Surrogate-model predictions (not calculations)

With ML-r2SCAN meta-GGA, we obtain for monoclinic Sc3Cr2Ga4 (space group No. 12) a universal elastic anisotropy index of 0.58.
With ML-HSE06 hybrid DFT, we obtain for orthorhombic Ag2YGaS4 (space group No. 31) a predicted minimum direct band gap of 2.63 eV.
With ML-HSE06 + SOC, we obtain for Si0.125Ge0.875/Ge on AlP(001) a predicted energy gap of Ge of 0.581 eV.
Calculations on RbNa3Ta4O12 (space group C2/m) with ML-r²SCAN shifted to the HSE06 gap yield a direct-transition absorption onset at α = 10 × 10⁴ cm⁻¹ of 5.27 eV.
Calculations on cubic Rb2LaIO6 (space group No. 225) with ML-r2SCAN meta-GGA yield an energy separation between the two highest valence bands of 0.000 eV.
With ML-r2SCAN meta-GGA, we obtain for triclinic CaAg(SO4)2 (space group No. 2) a single-crystal elastic constant C33 of 71 GPa.
Calculations on triclinic SrInMgPt2 (space group No. 2) with ML-r2SCAN meta-GGA yield a universal elastic anisotropy index of 0.36.
Calculations on orthorhombic La4O4Pd3 (space group No. 38) with ML-r2SCAN meta-GGA yield a volume of 18.8 Å³ per atom.
With ML-r²SCAN+U shifted to the HSE06 gap, we obtain for rhombohedral Na2TlCeBr6 (space group No. 146) a direct-transition absorption onset at α = 1 × 10⁴ cm⁻¹ of 5.54 eV.
Calculations on rhombohedral V4AgRu3Pt4 (space group No. 166) with ML-r2SCAN meta-GGA yield a hyperbolic bandwidth of 0.000 eV.
With ML-r2SCAN meta-GGA, we obtain for orthorhombic ScMgSn3 (space group No. 57) an Im ε_inter at ħω = 1.25 eV of 42.6.
Calculations on monoclinic Pr2Ta2S7Cl2 (space group No. 12) (absolute temperature 300 K) with ML-r2SCAN meta-GGA yield a 4ph percentage of the scattering rate of heat-carrying modes of 7.5.
Calculations on ZrHfSn (space group I4/mmm) with ML-r2SCAN meta-GGA yield an E_coh of 5.65 eV atom⁻¹.
Calculations on monoclinic Ru3P4 (space group No. 15) with ML-r2SCAN meta-GGA yield a vibrational contribution to the free energy at 50 K of 51.2 meV atom⁻¹.
Calculations on orthorhombic K5VS4Br2 (space group No. 38) with ML-r²SCAN+rVV10 shifted to the HSE06 gap yield a refractive index n (λ = 589 nm) of 2.12.
Calculations on a monoclinic Sb4At9Cl3(20-1) slab (space group No. 9) with ML-r²SCAN+rVV10 yield a mean in-plane tensile surface stress of 0.03 N/m.